Surrogate-model predictions

* Nb4N5(001) covered by iridium(110): surrogate r2SCAN+rVV10 work of interfacial separation 3.47 J m⁻²
* molybdenum diboride (10-14) covered by titanium carbide (100): surrogate r2SCAN+rVV10 work of interfacial separation 2.98 J m⁻²
* cuprous oxide (110) covered by cesium hexachloroplatinate (110): surrogate r2SCAN+rVV10 work of interfacial separation 0.5 J m⁻²
* nickel subsulfide (01-12) covered by Nb3S4(10-10): surrogate r2SCAN+rVV10 work of interfacial separation 2.19 J m⁻²